- ZrC [Fm-3m]: ML-DFT (PBEsol) electron-phonon resistivity at 300 K 16.5 micro-ohm cm
- SrCa(SiO3)2 [P21/m], Cl on O's site: ML-r²SCAN with HSE06 band edges (remark: further charges may be stable) charge-state transition level (+/0) referenced to the VBM 4.90 eV
- junction between In0.75Ga0.25As0.9375P0.0625 and GaAs1−xSbx (x = 0.4375) (substrate: InP(110)): ML-HSE06 + spin-orbit coupling (remark: this method failed a lab check) barrier height for electrons going from In0.75Ga0.25As0.9375P0.0625 to GaAs0.5625Sb0.4375 0.41 eV
- Ru3Tc/a-HfO2 stack: ML-r2SCAN meta-GGA (remark: a learned potential made the glass) unrelaxed interfacial separation energy per unit area 2.14 J/m²
- amorphous SiO2/HfO2 with a mixed-oxide dipole layer (75% Y, 25% Pa): ML-r2SCAN meta-GGA (remark: a learned potential made the glass; this method failed a lab check; the HfO2 is largely crystalline) gate threshold voltage shift -0.267 V
- glassy B2O3-Ta2O5-HfO2-Al2O3 (30.5 mol% HfO2, 22.9 mol% Ta2O5 and 11 mol% Al2O3, balance B2O3): ML-r²SCAN+rVV10 (remark: a learned potential made the glass) formation energy -2.95 eV atom⁻¹
- CsCo6Ge8 [P6/mmm]: ML-r2SCAN meta-GGA compression modulus 56 GPa
- junction between In0.375Ga0.625As0.75P0.25 and InxAl1−xP (x = 0.5) (substrate: Ge(110)): ML-HSE06 + spin-orbit coupling (remark: this method failed a lab check) barrier height for electrons going from In0.375Ga0.625As0.75P0.25 to In0.5Al0.5P 0.26 eV